Surrogate-model predictions (not simulated directly):

Formula; Space group; System; Theory; Remark; Transition level above valence band (0/-1) [eV]
ScLaSe2(Se2); Cm; N on Se's site; ML-r2SCAN with HSE06 band edges; further charges may be stable; 0.35
strontium difluoride (SrF2); Fm-3m; lanthanum substitutional on strontium (LaSr); ML-DFT-HSE06; further charges may be stable; 8.74
Hg4SiO4; Cc; lithium substitutional on silicon (LiSi); ML-r2SCAN with HSE06 band edges; further charges may be stable; 0.54
BaSnSbP; I2_12_12_1; missing antimony atom (VSb); ML-DD-RSH-CAM; further charges may be stable; 0.41
BiMgNbO5; P2_1/c; missing bismuth atom (VBi); ML-DFT-HSE06; further charges may be stable; 1.47
Ag6Zn3Si4S12; R3; nitrogen substitutional on sulfur (NS); ML-DD-RSH-CAM; further charges may be stable; 0.72
SrZnBr4; Cmc2_1; silver substitutional on zinc (AgZn); ML-DFT-HSE06; further charges may be stable; 1.31
Ag2CdSiTe2S2; C2; Cd vacancy; ML-r2SCAN+rVV10 with HSE06 band edges; further charges may be stable; 0.19
FeCoAs3Te; Fmm2; scandium substitutional on iron (ScFe); ML-r2SCAN with HSE06 band edges; further charges may be stable; 0.34
zinc diphosphide (ZnP2); P4_32_12; missing zinc atom (VZn); ML-r2SCAN with HSE06 band edges; further charges may be stable; 0.54
SrHfGe3O9; P-6c2; nickel substitutional on germanium (NiGe); ML-DFT-HSE06; further charges may be stable; 1.70
RuPSe; P2_1/c; oxygen substitutional on selenium (OSe); ML-DFT-HSE06; further charges may be stable; 0.52
GeIrSe; P2_1; arsenic substitutional on selenium (AsSe); ML-r2SCAN with HSE06 band edges; further charges may be stable; 0.00
Ca2Si5N8; Pmn2_1; nitrogen self-interstitial (N_{i}); ML-DFT-HSE06; further charges may be stable; 2.29
Li2Be2AlZn2InS8; P-1; chromium substitutional on lithium (CrLi); ML-DFT-HSE06; further charges may be stable; 3.42
Pa3Rh3Sb4; I-43d; carbon substitutional on antimony (CSb); ML-r2SCAN with HSE06 band edges; further charges may be stable; 0.20
AlGeP; P3m1; carbon substitutional on phosphorus (CP); ML-DFT-HSE06; further charges may be stable; 0.06
BaSrIn2Se5; Cmc2_1; lithium substitutional on strontium (LiSr); ML-r2SCAN with HSE06 band edges; further charges may be stable; 0.45
LiLaPdSn; F-43m; Li vacancy; ML-DFT-HSE06; further charges may be stable; 0.00
scandium sesquiselenide (Sc2Se3); Fddd; iron substitutional on scandium (FeSc); ML-r2SCAN with HSE06 band edges; further charges may be stable; 0.76
CoNbO4; C2/m; nitrogen substitutional on oxygen (NO); ML-DFT-HSE06; further charges may be stable; 1.99
Ga4GeAs2Te; I-42m; arsenic antisite on the tellurium site (AsTe); ML-DFT-HSE06; further charges may be stable; 0.00
barium difluoride (BaF2); Pnma; selenium substitutional on fluorine (SeF); ML-DD-RSH-CAM; further charges may be stable; 6.52
GeSi7; P-43m; boron substitutional on germanium (BGe); ML-DFT-HSE06; further charges may be stable; 0.03
MgSiN2; I-42d; Si on N's site; ML-r2SCAN with HSE06 band edges; further charges may be stable; 3.19
Rb4MgCdSn2; P2/m; N on Rb's site; ML-r2SCAN with HSE06 band edges; further charges may be stable; 0.46
ScOCl; Pmmn; Mg on Sc's site; ML-r2SCAN+rVV10 with HSE06 band edges; further charges may be stable; 1.16
γ-Ba4Ta2O9; P6_3/m; tungsten substitutional on tantalum (WTa); ML-r2SCAN with HSE06 band edges; further charges may be stable; 4.58
InAl2N3; Cmc2_1; silicon substitutional on nitrogen (SiN); ML-r2SCAN with HSE06 band edges; further charges may be stable; 2.43
ScGaBr4; C2/m; bromine antisite on the gallium site (BrGa); ML-DFT-HSE06; further charges may be stable; 0.78
PtS2; R-3m; F on S's site; ML-r2SCAN+rVV10 with HSE06 band edges; further charges may be stable; 1.66
Pt2SiP6; P2_1/c; missing platinum atom (VPt); ML-r2SCAN with HSE06 band edges; further charges may be stable; 0.26